Machine-learning estimates, not calculations

Cu on Hf's site next to Sn on Hf's site in monoclinic HfO2 in P21/c was studied in ML-estimated HSE, where its Eb for neutral pair from neutral constituents (positive if bound) equals 0.22 eV.
Interstitial Sc diffusion in zircon-type ZrSiO₄ in I4₁/amd (charge state +3) was studied in ML-predicted r²SCAN, where its migration barrier equals 0.52 eV.
The Pt–Au complex (Pt_{Si}–Au_{Si}) in silicon-I was studied in surrogate HSE (remark: shallow levels aren't counted), where its (-2/-1) defect level above the top of the valence band equals 1.04 eV.
Within estimated HSE, the Ti–Mo complex (Ti_{Al}–Mo_{Al}) in wurtzite aluminum nitride is found to have an Eb for (Mo_{Al}–Ti_{Al})⁺³ formed from Mo_{Al}⁺² + Ti_{Al}⁺¹ (positive if bound) of -1.01 eV.